* HfPt5Zn2 (I4/mmm): ML-r2SCAN predicted VBM–CBM gap 0.00 eV
* Pd₉Fe₂Mg (P4/mmm): ML-r2SCAN predicted VBM–CBM gap 0.00 eV
* NbRhO₄ (I4₁md): ML-r2SCAN+rVV10 predicted VBM–CBM gap 1.07 eV
* MgCsPO₄ (P2₁/c): ML-r2SCAN predicted VBM–CBM gap 5.40 eV
* Sn₃GaPd (C2/m): ML-r2SCAN predicted VBM–CBM gap 0.00 eV
* Sc7In16TaO32 (C2): ML-r2SCANh predicted VBM–CBM gap 1.84 eV
* Sr₂₇O₂₆Te (Fm-3m): ML-r2SCAN predicted VBM–CBM gap 3.17 eV
* Ga₂PdMg₂ (C2/m): ML-r2SCAN predicted VBM–CBM gap 0.00 eV